Output of a DFT surrogate for possibly hypothetical materials.

At the ML-r²SCAN+rVV10 and r²SCAN level, Sr2YGaSe5 (strontium yttrium gallium selenide) (space group Cmc21) shows a largest shear thickness coupling k2 of 0.9 %.
At the ML-r²SCAN level, PbSnSrBaO6 (space group I-4m2) shows a largest shear thickness coupling k2 of 0.7 %.
According to ML-r²SCAN, Pr3WO9B (space group P63) has a largest shear thickness coupling k2 of 2.9 %.
According to ML-r²SCAN, BiCuB6SeS2 (space group I-42d) has a largest shear thickness coupling k2 of 1.3 %.
According to ML-r²SCAN+U and HSE06, NiCo2OF6 (space group Cc) has a largest shear thickness coupling k2 of 4.6 %.
According to ML-r²SCAN+rVV10 and PBEsol+U, YPaInTe3 (yttrium protactinium indium telluride) (space group Cm) has a largest shear thickness coupling k2 of 3.1 %.
At the ML-r²SCAN level, BaPO4Cl (space group Pmn21) shows a largest shear thickness coupling k2 of 2.9 %.
According to ML-PBEsol+U, AcNiTeO6 (space group P42nm) has a largest shear thickness coupling k2 of 7.1 %.
According to ML-r²SCAN and HSE06, RuMnO4 (space group I41md) has a largest shear thickness coupling k2 of 0.3 %.
At the ML-r²SCAN level, lithium hydrogen selenite (space group P212121) shows a largest shear thickness coupling k2 of 0.8 %.
At the ML-r²SCAN and HSE06 level, Lu3RuO7 (lutetium ruthenium oxide) (space group Iba2) shows a largest shear thickness coupling k2 of 2.7 %.
According to ML-r²SCAN+rVV10 and r²SCAN, phosphorus trifluoride (space group P212121) has a largest shear thickness coupling k2 of 6.5 %.
At the ML-r²SCAN+rVV10 and r²SCAN level, BiSbSe2Si (space group R3) shows a largest shear thickness coupling k2 of 9.6 %.
According to ML-r²SCAN+rVV10 and r²SCAN, Sr14Sn3As12 (strontium tin arsenide) (space group R3) has a largest shear thickness coupling k2 of 1.6 %.
According to ML-r²SCAN, Mg3GeO5 (space group R3m) has a largest shear thickness coupling k2 of 2.1 %.
At the ML-r²SCAN+U and HSE06 level, GaNO4 (space group P21) shows a largest shear thickness coupling k2 of 4.7 %.
At the ML-r²SCAN level, BaInAlO4 (barium indium aluminum oxide) (space group C2) shows a largest shear thickness coupling k2 of 7.2 %.
At the ML-r²SCAN level, MgCu2GeSe2S2 (space group C2) shows a largest shear thickness coupling k2 of 0.5 %.
At the ML-r²SCAN level, ZnCu2GeTe2S2 (space group Pmn21) shows a largest shear thickness coupling k2 of 0.1 %.
According to ML-r²SCAN+U and HSE06, InGaVF6 (indium gallium vanadium fluoride) (space group P312) has a largest shear thickness coupling k2 of 0.3 %.
According to ML-r²SCAN+rVV10 and r²SCAN, Mg7ZnSn2Se12 (magnesium zinc tin selenide) (space group Cc) has a largest shear thickness coupling k2 of 2.2 %.
According to ML-r²SCAN, BaAlSiO4(OH) (space group P212121) has a largest shear thickness coupling k2 of 0.4 %.
At the ML-r²SCAN and HSE06 level, CdGe2O4 (space group I-42d) shows a largest shear thickness coupling k2 of 4.3 %.
At the ML-r²SCAN+U and HSE06 level, ZrMnLaBaO6 (space group P1) shows a largest shear thickness coupling k2 of 1.2 %.